Properties predicted by machine learning

* RaB₆ (space group Pm3̄m, No. 221): ML-r2SCAN total (electronic + ionic) dielectric constant 12.6
* K₂Ta₂O₃F₆ (space group Pnma, No. 62): ML-r2SCAN and HSE06 total (electronic + ionic) dielectric constant 11.7